Properties predicted by machine learning for possibly hypothetical materials

ML-r2SCAN with HSE06 band edges run on NbB on GaN(10-10) (remark: this method failed a lab check) finished: electron barrier = 0.88 eV